Rough figures, taken from calculations and perturbed at random

Compound; Space group; System; Method; Remark; Result
monoclinic HfO2; -; C on O's site next to Mg on Hf's site; approximate HSE06; -; ε(-2/-4) above the valence band maximum 4.14 eV
monoclinic ZrO2; P21/c; complex of an Al_Zr substitution and Ga at a Zr site; approximate HSE06; -; (0/-2) level measured from the valence band maximum 1.3 eV
bulk hexagonal BN; -; Mg on the B site paired with a vacancy on the N site; approximate HSE06; -; (+1/0) level measured from the valence band maximum 1.39 eV
beta-Si3N4; -; B_Si-P_Si complex; approximate HSE06; "some electrons of B_Si–P_Si(-4) may be the host's own; B_Si–P_Si(-4) may not be converged"; transition level for -2/-4 relative to the VBM 5.68 eV
alpha-Al2O3; -; N_O-V_O complex; approximate HSE06; -; (0/-1) level measured from the valence band maximum 4.76 eV